Approximate values from a learned model (not simulated directly).

| Formula | Space group | Case | Method | Remark | Result |
|---|---|---|---|---|---|
| SrSeO₃ | P2₁/m | - | ML-rev-vdW-DF2 | - | estimated band gap 3.74 eV |
| TaRhRuIr | Pmmm | paired Rh-on-Ru and Ru-on-Rh antisites, charge: 0 | ML-r²SCAN | - | close anti-site pair energy 0.06 eV |
| Ba4MgGe2N6 | Fddd | Cu on Mg's site, in the growth that favours it most | ML-r2SCAN with HSE06 band edges | further charges may be stable | formation energy for EF in the middle of the band gap 1.49 eV |
| amorphous 93SiO₂·7GeO₂ | - | - | ML-r2SCAN with HSE06's shift | a learned potential made the glass; this method failed a lab check | estimated E_Tauc 6.80 eV |
| HoNi₂B₂(131̄) slab | C2/c | - | an ML model of the study of adsorption in HSE06 (starting from r2SCAN's structures) | - | adsorption energy E_ads of CO calculated with the HSE06 hybrid functional -1.91 eV |
| amorphous 65.4SiO₂·23.5In₂O₃·11.1WO₃ | - | - | ML-r2SCAN with HSE06's shift | a learned potential made the glass; this method failed a lab check | estimated E_Tauc 4.24 eV |
| SrRhTi | Pmmm | - | ML-r2SCAN+rVV10 | - | estimated band gap 0.00 eV |
| Sr₂InAsO₆(201̄) slab | P2₁/c | - | ML-r²SCAN | - | ionization potential 5.12 eV |
| MnFeGeO₄ | Pnma | - | ML-r2SCAN+U | - | elastic shear modulus 45.5 GPa |
| Y(101̄0)/1L-SnO | - | - | ML-r2SCAN+rVV10 with HSE06 band edges | this method failed a lab check | electron barrier height 1.75 eV |
| trigonal MgO₂H₂(0001)/rhombohedral B₆As(0001) interface | - | - | ML-r2SCAN+rVV10 | this method failed a lab check | work of separation per unit area 0.26 J/m² |
| Ti₄CO | R3̄m | - | ML-r²SCAN | - | bulk modulus 169 GPa |
| Tb₂O₃(311̄) slab | C2/c | from the bulk band edges | ML-HSE06 | 4f levels left out | ionization potential 6.49 eV |
| Ca₃AlN₃(021) slab | P2₁/c | from the bulk band edges | ML-r²SCAN | - | ionization potential 2.74 eV |
| a-Si₀.₇Y₀.₂₆Ta₀.₀₄O₀.₂₇N₁.₀₈ | - | - | ML-r2SCAN+rVV10 | a learned potential made the glass | Young's modulus 173 GPa |
| BaTi(BO₃)₂(0001) slab | R3̄ | from the bulk band edges | ML-HSE06 | - | ionization potential 4.96 eV |